## sodium magnesium hydride Na₄Mg₃H₁₀ (I4/mmm, #139)
ML-r²SCAN results
hole density of states mass: 2.80 m_e

## Sr2VF7 (P21/c)
ML-r²SCAN+U results
hole density of states mass: 23.6 m_e